Values estimated by a neural network.

formula; symmetry; system; method; remark; result
SnTeSe; P21/m; (101) surface plane; ML-RPBE; -; DFT (RPBE) adsorption energy for H* 0.34 eV
junction between In0.5Ga0.5As0.9375Sb0.0625 and In0.6875Al0.3125As0.1875P0.8125 on In0.75Al0.25P(110); -; -; ML-HSE06 with spin–orbit coupling; this method failed a lab check; electron barrier from In0.5Ga0.5As0.9375Sb0.0625 into In0.6875Al0.3125As0.1875P0.8125 0.55 eV
cobalt palladium selenide (CoPd2Se4); Imma; -; ML-r2SCAN+rVV10; -; rigidity modulus 27.9 GPa
Ca-Cu-In compound CaCu5In6; Immm; -; ML-r2SCAN meta-GGA; -; rigidity modulus 31.0 GPa
amorphous Ge17.9Nb11.2Al2.9O68.1; -; -; ML-r2SCAN+rVV10; a learned potential made the glass; mass density 3.81 g/cc
amorphous SiO2/HfO2 stack with an oxide layer whose cations are 75% silver and 25% praseodymium; -; -; ML-r2SCAN meta-GGA; "a learned potential made the glass; this method failed a lab check; the HfO2 is largely crystalline"; threshold-voltage change (ΔVTH) -0.892 V
Mg9CdAgSbAs6; P63mc; (10-10) surface plane, from the bulk band edges; ML-r2SCAN+rVV10; -; ionization energy 4.37 eV
Ga19Y11Co8TaN40; Cm; -; ML-r2SCAN meta-GGA; -; ΔHf -0.76 eV/atom
junction between β-Al0.25In0.25Ga1.5O3 and β-Ga1.25Al0.75O3 on β-Al1.5In0.5O3(−201); -; -; an ML model of a dielectric-dependent hybrid with spin–orbit coupling; this method failed a lab check; electron barrier from β-Al0.25In0.25Ga1.5O3 into β-Al0.75Ga1.25O3 0.44 eV
ScAu5Zn6; Cmmm; -; ML-r2SCAN meta-GGA; -; ΔHf -0.30 eV/atom
indium aluminum arsenide (In2AlAs3); Pbcm; -; ML-r2SCAN+rVV10; -; predicted electronic band gap 0.76 eV
lithium indium sulfide (Li6In4S15); C2/c; -; ML-r2SCAN meta-GGA; -; high-frequency dielectric constant ε∞ (r2SCAN) 5.32
radium bismuth oxide (Ra5Bi2O2); R3; -; ML-r2SCAN meta-GGA; -; high-frequency dielectric constant ε∞ (r2SCAN) 7.82
Zr4GaCu2Mo2W3; I-4m2; -; ML-r2SCAN meta-GGA; -; predicted electronic band gap 0.00 eV
YMoO4Br; Cmc21; -; ML-r2SCAN meta-GGA; -; ΔHf -2.65 eV/atom
Y2W2O2C; C2/m; -; ML-r2SCAN meta-GGA; -; plasma energy 3.15 eV